ScAl(BO₃)₂ [R3̄]
functional: ML-r2SCAN
isotope-pure κph at T = 300 K, averaged over directions (BTE, r2SCAN): 21.1 W m⁻¹ K⁻¹

LaZnPO [R-3m], (10-11) surface, from the bulk band edges
functional: ML-r2SCAN
E_vac − E_VBM: 3.73 eV

cubic germanium telluride (110) grown on tetragonal Zr₃GeO₈ (001)
functional: ML-r2SCAN+rVV10
remark: this method failed a lab check
ideal work of separation: 0.46 J/m^2

Ag3Sn2Ge3P6 [I-43m]
functional: ML-r2SCAN
mean linear CTE at 300 K: 10.9 ×10⁻⁶ K⁻¹

KAgTe(102) surface [Pnma]
functional: ML-r2SCAN
surface energy γ: 0.26 J/m^2

BiOF [P4/nmm], F and O on each other's sites, charge: 0
functional: ML-r2SCAN
antisite pair formation energy (nearby sites): 0.73 eV

GaAs₀.₇₅P₀.₂₅/aluminum arsenide heterojunction grown on In₀.₂₅Al₀.₇₅As(001)
functional: ML-HSE06 + SOC
remark: this method failed a lab check
valence band lineup (GaAs₀.₇₅P₀.₂₅ measured from AlAs): 0.55 eV

Bi [R-3m], dilute Ru solute
functional: ML-r2SCAN+rVV10
solution energy relative to the elemental solute: 2.42 eV

MgIn₂SiN₄ [Pc]
functional: ML-HSE06+D3
ΔHf: -0.64 eV/atom

La₆PdSn [Pm3̄], neutral missing La atom, at the La-rich extreme
functional: ML-r2SCAN
formation enthalpy: 1.02 eV

Ta₂Pd₃Se₈(110) surface [Pbam]
functional: ML-RPBE
adsorption energy of atomic sulfur at the GGA-RPBE level: 0.60 eV

KAcO₂ [P6₃/mmc]
functional: ML-r2SCAN
predicted band-gap energy: 3.64 eV